Surrogate-model predictions

- InGaAs2(100) [zincblende (110)] grown on LiH(100): surrogate r²SCAN+rVV10 interface separation energy 0.3 J m⁻²
- TbMg(110) grown on LaNi2(100): surrogate r²SCAN+rVV10 interface separation energy 2.3 J m⁻²
- CuSe2(101) grown on PtGeSe(010): surrogate r²SCAN+rVV10 (remark: this method failed a lab check: work of separation) interface separation energy 0.7 J m⁻²
- SrNbO3(010) grown on LaMg(110): surrogate r²SCAN+rVV10 interface separation energy 1.7 J m⁻²
- Zr3O(11-23) grown on hexagonal Co(10-10): surrogate r²SCAN+rVV10 interface separation energy 4.2 J m⁻²
- NbAu2(11-20) grown on ThRh3(100): surrogate r²SCAN+rVV10 interface separation energy 4.4 J m⁻²
- PdSb2(100) grown on CoSi(100): surrogate r²SCAN+rVV10 interface separation energy 1.9 J m⁻²
- Zr5Al3C(10-11) grown on Pm(0001): surrogate r²SCAN+rVV10 interface separation energy 2.6 J m⁻²
- Sr(10-11) grown on RuAl(110): surrogate r²SCAN+rVV10 interface separation energy 2.2 J m⁻²
- Au(111) grown on GaP(111)A: surrogate r²SCAN+rVV10 (remark: this method failed a lab check: work of separation) interface separation energy 1.8 J m⁻²
- ZrSe3(001) grown on CsF(100): surrogate r²SCAN+rVV10 interface separation energy 0.2 J m⁻²
- TaRu(111) grown on YH2(110): surrogate r²SCAN+rVV10 interface separation energy 2.7 J m⁻²
- SiC(100) (F-43m) grown on CaMg2N2(0001): surrogate r²SCAN+rVV10 interface separation energy 3.2 J m⁻²
- Fm-3m Ac(111) on F-43m GaAs(110): surrogate r²SCAN+rVV10 (remark: this method failed a lab check: work of separation) interface separation energy 1.7 J m⁻²
- Cu2GeTe3(010) grown on Cr(100): surrogate r²SCAN+rVV10 interface separation energy 1.8 J m⁻²
- YGe(001) grown on Ru(10-10): surrogate r²SCAN+rVV10 interface separation energy 3.4 J m⁻²
- BaNb7O9(001) grown on CsBr(100): surrogate r²SCAN+rVV10 (remark: this method failed a lab check: work of separation) interface separation energy 0.6 J m⁻²
- MgAu(110) grown on BiO2(111): surrogate r²SCAN+rVV10 (remark: this method failed a lab check: work of separation) interface separation energy 3.9 J m⁻²
- Ru(0001) grown on LaNi2(111): surrogate r²SCAN+rVV10 interface separation energy 3.4 J m⁻²
- Ta5N6(0001) grown on W2C(010): surrogate r²SCAN+rVV10 interface separation energy 3.2 J m⁻²
- Nb(110)–ruthenium diboride-structured OsB2(110) interface: surrogate r²SCAN+rVV10 (remark: this method has passed no lab check, and failed one on pairs that react) work of interfacial separation per unit area 5 J m⁻²
- K3AuO(110) grown on NdNbO4(010): surrogate r²SCAN+rVV10 interface separation energy 0.6 J m⁻²
- Na(100) grown on NbB(001): surrogate r²SCAN+rVV10 interface separation energy 1.3 J m⁻²
- GdInO3(10-10) grown on Ba2PdF6(100): surrogate r²SCAN+rVV10 interface separation energy 1.7 J m⁻²